# Learned estimates of DFT results for materials that may not exist (not first-principles results)

compound	method	remark	work of separation [J m-2]
C2/m BiSe2(100) on P21/m NbSe3(10-1)	ML-r²SCAN+rVV10	this method failed a lab check	0.4
P4/mmm NbIr (110) deposited on Fm-3m CaF2 (111), fit 2	ML-r²SCAN+rVV10	this method failed a lab check	0.8
Im-3m Cs (111) deposited on P6_3/mmc Mg (0001)	ML-r²SCAN+rVV10	this method failed a lab check	0.5
Fm-3m BaTe (100) deposited on P2_1/m ZrS3 (001)	ML-r²SCAN+rVV10	this method failed a lab check	0.3